Estimates from a network trained on simulations for real and hypothetical materials (not simulated directly)

Within ML-r²SCAN+rVV10, amorphous SiNbAlOx (Si:Nb:Al = 54:30:16) (remark: a learned potential made the glass) is found to have a formation energy of -2.9 eV per atom.
amorphous In46Zn23Ga22Sn9 oxide was studied in ML-r²SCAN+rVV10 (remark: a learned potential made the glass), where its formation energy equals -1.8 eV per atom.
Within ML-r²SCAN+rVV10, amorphous strontium barium titanium oxide (Ba/(Sr+Ba+Ti) = 0.14, Ti/(Sr+Ba+Ti) = 0.05) (remark: a learned potential made the glass) is found to have a formation energy of -2.9 eV per atom.
Within ML-r²SCAN+rVV10, amorphous bismuth magnesium oxide (Mg/(Bi+Mg) = 0.06) (remark: a learned potential made the glass) is found to have a formation energy of -1.3 eV per atom.
amorphous In–Hf–Te (27 at.% In, 10 at.% Hf and 63 at.% Te) was studied in ML-r²SCAN+rVV10 (remark: a learned potential made the glass), where its formation energy equals -0.4 eV per atom.
amorphous Si86Zr14 oxynitride with 25% N was studied in ML-r²SCAN+rVV10 (remark: a learned potential made the glass), where its formation energy equals -2.5 eV per atom.
amorphous Si21Ga21In10Se48 was studied in ML-r²SCAN+rVV10 (remark: a learned potential made the glass), where its formation energy equals -0.4 eV per atom.
amorphous SiBLiOx (Si:B:Li = 73:23:4) was studied in ML-r²SCAN+rVV10 (remark: a learned potential made the glass), where its formation energy equals -2.9 eV per atom.
amorphous BNaAlOx (B:Na:Al = 64:22:14) was studied in ML-r²SCAN+rVV10 (remark: a learned potential made the glass), where its formation energy equals -2.6 eV per atom.
amorphous Fe–Ta–B–C (51 at.% Fe, 20 at.% Ta, 20 at.% B and 9 at.% C) was studied in ML-DFT (r2SCAN) (remark: a learned potential made the glass), where its formation energy equals 0.0 eV per atom.
Within ML-r²SCAN+rVV10, amorphous C:H (17 at.% H, 2.408 g/cm3) (remark: a learned potential made the glass) is found to have a formation energy of 0.4 eV per atom.
amorphous silicon barium oxide (Ba/(Si+Ba) = 0.24) was studied in ML-r²SCAN+rVV10 (remark: a learned potential made the glass), where its formation energy equals -3.1 eV per atom.
amorphous Ge–Si–Te–Se (23 at.% Ge, 24 at.% Si, 18 at.% Te and 35 at.% Se) was studied in ML-r²SCAN+rVV10 (remark: a learned potential made the glass), where its formation energy equals -0.1 eV per atom.
amorphous Sn–Sb–Te–Se (23 at.% Sn, 24 at.% Sb, 24 at.% Te and 29 at.% Se) was studied in ML-r²SCAN+rVV10 (remark: a learned potential made the glass), where its formation energy equals -0.1 eV per atom.
amorphous zirconium titanium oxide (Ti/(Zr+Ti) = 0.46) was studied in ML-r²SCAN+rVV10 (remark: a learned potential made the glass), where its formation energy equals -3.5 eV per atom.
amorphous Si61Ta32Co7 oxide was studied in ML-r²SCAN+rVV10 (remark: a learned potential made the glass), where its formation energy equals -2.9 eV per atom.